{"formula": "Fe3Hf", "sg": "R-3m, no. 166", "xc": "ML-HSE06", "predicted band gap Eg [eV]": 0.00}
{"formula": "NdTbCs2Te2Se2", "sg": "R3m, no. 160", "xc": "ML-r2SCAN", "formation enthalpy [eV atom⁻¹]": -1.85}
{"formula": "C14H12Co3Br2O12", "sg": "P-1", "xc": "ML-r2SCAN+rVV10", "formation enthalpy [eV atom⁻¹]": -0.65}
{"formula": "amorphous Zr53Si36Au11 oxide", "xc": "ML-r2SCAN", "remark": "a learned potential made the glass", "static dielectric constant": 13.2}
{"formula": "Tl4TeSeS4", "sg": "P21/c, no. 14", "case": "antisite Se on the Tl sublattice (Se(Tl))", "xc": "ML-DD-RSH-CAM", "remark": "further charges may be stable", "acceptor ionization energy (0/1-) [eV]": 0.87}
{"formula": "IrGe", "sg": "I4/m, no. 87", "case": "(Ge_Ir + Ir_Ge) defect complex, charge: 0", "xc": "ML-r2SCAN", "close anti-site pair energy [eV]": 2.55}
{"formula": "TaO2(100)/BeO(11-20) junction", "xc": "ML-r2SCAN+rVV10", "remark": "this method failed a lab check", "work of separation [J/m^2]": 1.08}
{"formula": "IrGe on Ge(001)", "xc": "ML-r2SCAN with HSE06 band edges", "remark": "this method failed a lab check", "n-type Schottky barrier [eV]": 0.69}
{"formula": "TiTc(100)/tetragonal BaTiO3(110) junction", "xc": "ML-r2SCAN+rVV10", "remark": "this method failed a lab check", "work of separation [J/m^2]": 2.11}
{"formula": "HfSe2S", "sg": "P21/m", "case": "Se vacancy, in the growth that favours it most", "xc": "ML-r2SCAN+rVV10 with HSE06 band edges", "remark": "further charges may be stable", "midgap formation energy [eV]": 0.43}
{"formula": "CuAu(101) deposited on ZnO(11−20) (wurtzite type)", "xc": "ML-r2SCAN+rVV10", "remark": "this method failed a lab check", "work of separation [J/m^2]": 1.24}
{"formula": "GaP/GaAs0.375P0.625 heterojunction, (110) orientation, at the in-plane lattice constant of GaAs", "xc": "ML-HSE06 + SOC", "remark": "this method failed a lab check", "valence band offset of GaP with respect to GaAs0.375P0.625 [eV]": -0.14}
{"formula": "Ca2P2O7", "sg": "C2", "case": "(001) surface", "xc": "ML-r2SCAN", "E_vac − E_VBM [eV]": 7.21}
{"formula": "Cs2TeSe4", "sg": "C2, no. 5", "xc": "ML-HSE06+D3", "predicted band gap Eg [eV]": 1.67}
{"formula": "NbBa3NaS6", "sg": "R-3c, no. 167", "xc": "ML-r2SCAN and r2SCAN+rVV10", "ε(0)": 22.4}
{"formula": "Ir2P on Ga2AsSb(001)", "xc": "ML-r2SCAN", "interfacial energy [J/m^2]": 0.70}
{"formula": "Mg(0001) deposited on Al2O3(11−20) (corundum structure)", "xc": "ML-r2SCAN+rVV10", "remark": "this method failed a lab check", "work of separation [J/m^2]": 1.03}
{"formula": "SnMgAg2Te4", "sg": "I-42m, no. 121", "case": "antisite Sn on the Mg sublattice (Sn(Mg))", "xc": "ML-HSE06", "remark": "further charges may be stable", "(1+/0) thermodynamic transition level above the valence band edge [eV]": 0.43}
{"formula": "In2CdSiSb4", "sg": "I-42m, no. 121", "xc": "ML-HSE06", "predicted band gap Eg [eV]": 0.70}
{"formula": "Ni3P2O8", "sg": "Cmce, no. 64", "xc": "ML-HSE06", "predicted band gap Eg [eV]": 4.97}
{"formula": "Bi16MoMg7Ca16", "sg": "P1, no. 1", "xc": "ML-r2SCAN+rVV10", "compression modulus [GPa]": 35.4}
{"formula": "crystalline Pt3Mo on amorphous Al2O3 with 2 O/nm² between them", "xc": "ML-r2SCAN", "remark": "a learned potential made the glass; this method failed a lab check", "EWF [eV]": 5.40}
{"formula": "non-crystalline Hf3Ge15Se33S49", "xc": "ML-r2SCAN", "remark": "a learned potential made the glass", "static dielectric constant": 6.53}
{"formula": "Ga2HgO4", "sg": "Fd-3m, no. 227", "xc": "ML-HSE06", "predicted band gap Eg [eV]": 2.11}